Machine-learning estimates, not calculations

## antifluorite K₂Te(110)/monoclinic Pb₂O₃(101̄) interface
estimated r²SCAN+rVV10 results
work of separation: 0.83 J/m²

## orthorhombic Fe₃Al₂Si₄(001)/orthorhombic Pt₂Ge₃(100) interface
estimated r²SCAN+rVV10 results
work of separation: 3.48 J/m²

## hexagonal Be(0001)/D03 Fe₃Si(100) interface
estimated r²SCAN+rVV10 results
work of separation: 4.01 J/m²

## cubic TiN(100)/hexagonal Cd(101̄1) interface
estimated r²SCAN+rVV10 results
work of separation: 0.98 J/m²

## wurtzite CuI(101̄0)/orthorhombic GeS(100) interface
estimated r²SCAN+rVV10 results
work of separation: 0.35 J/m²

## cubic Nb₃Ge(111)/β-Zr₂N₂S(0001) interface
estimated r²SCAN+rVV10 results
remark: this method failed a lab check: work of separation
work of separation: 2.69 J/m²

## cubic Mo₃Ge(111)/rhombohedral RbNdO₂(0001) interface
estimated r²SCAN+rVV10 results
remark: this method failed a lab check: work of separation
work of separation: 0.64 J/m²

## cubic ZrB₁₂(100)/cubic HfC(100) interface
estimated r²SCAN+rVV10 results
work of separation: 3.25 J/m²

## cubic TiN(100)/tetragonal CuAlS₂(103) interface
estimated r²SCAN+rVV10 results
remark: this method failed a lab check: work of separation
work of separation: 1.03 J/m²

## P6/mmm TiB2(10-11) on P6/mmm YSi2(10-10)
estimated r²SCAN+rVV10 results
work of separation: 2.42 J/m²

## CsCl-type NdZn(110)/rhombohedral RbSmO₂(0001) interface
estimated r²SCAN+rVV10 results
remark: this method failed a lab check: work of separation
work of separation: 0.29 J/m²

## orthorhombic Cs₂P₃(001)/trigonal BeF₂(101̄0) interface
estimated r²SCAN+rVV10 results
work of separation: 0.55 J/m²

## hexagonal WN(0001)/trigonal SiO₂(101̄1) interface
estimated r²SCAN+rVV10 results
remark: this method failed a lab check: work of separation
work of separation: 3.06 J/m²

## cubic Laves phase YNi₂(111)/trigonal CaI₂(0001) interface
estimated r²SCAN+rVV10 results
remark: this method failed a lab check: work of separation
work of separation: 0.48 J/m²

## spinel MgIn₂S₄(100)/tetragonal BaMoO₄(112) interface
estimated r²SCAN+rVV10 results
work of separation: 0.62 J/m²

## rhombohedral Sb₂Te₂Se(0001)/orthorhombic MgB₄(100) interface
estimated r²SCAN+rVV10 results
work of separation: 0.47 J/m²

## cubic CoSi(100)/rock-salt MgO(100) interface
estimated r²SCAN+rVV10 results
remark: this method failed a lab check: work of separation
work of separation: 1.27 J/m²

## orthorhombic Cu₂SnTe₃(101)/trigonal CaCd₂P₂(0001) interface
estimated r²SCAN+rVV10 results
remark: this method failed a lab check: work of separation
work of separation: 0.84 J/m²

## P-3m1 MgO2H2(0001) on P21 Te2O5(100)
estimated r²SCAN+rVV10 results
work of separation: 0.49 J/m²

## hexagonal Cr₂AlC(0001)/orthorhombic ThS₂(011) interface
estimated r²SCAN+rVV10 results
remark: this method failed a lab check: work of separation
work of separation: 2.33 J/m²

## cubic CoSi(111)/AlB2-type YSi₂(101̄1) interface
estimated r²SCAN+rVV10 results
work of separation: 3.24 J/m²

## P-3m1 HfTe2(0001) on Fm-3m Rh(100)
estimated r²SCAN+rVV10 results
work of separation: 1.68 J/m²

## HfGeO₄(001)–CuZn(110) interface
estimated r²SCAN+rVV10 results
remark: this method failed a lab check: a work of adhesion's change between two substrates
work of separation: 0.64 J/m²

## P63/mmc AuSn(0001) on Pm-3m RbCaF3(100)
estimated r²SCAN+rVV10 results
remark: this method failed a lab check: work of separation
work of separation: 0.41 J/m²

## cubic TlBr(110)/cubic AgBr(110) interface
estimated r²SCAN+rVV10 results
work of separation: 0.71 J/m²

## cubic Laves phase HfMo₂(110)/half-Heusler TaRuSb(110) interface
estimated r²SCAN+rVV10 results
remark: this method failed a lab check: work of separation
work of separation: 3.9 J/m²

## Fd-3m TiW(110) [bcc (110)] on I41/amd Mo2N(101)
estimated r²SCAN+rVV10 results
work of separation: 4.9 J/m²

## cubic Nb₃Ge(100)/cubic PdCu₃(100) interface
estimated r²SCAN+rVV10 results
work of separation: 3.92 J/m²

## ZnWO₄(010)–Au(001) interface
estimated r²SCAN+rVV10 results
remark: this method failed a lab check: a work of adhesion's change between two substrates
work of separation: 0.61 J/m²

## cubic TiC(100)/cuprite Cu₂O(110) interface
estimated r²SCAN+rVV10 results
remark: this method failed a lab check: work of separation
work of separation: 1.83 J/m²

## pyrite CoS₂(100)/cubic TiIr₃(100) interface
estimated r²SCAN+rVV10 results
work of separation: 3.41 J/m²

## hexagonal Mg(101̄0)/orthorhombic Sr₂Si(100) interface
estimated r²SCAN+rVV10 results
remark: this method failed a lab check: work of separation
work of separation: 0.93 J/m²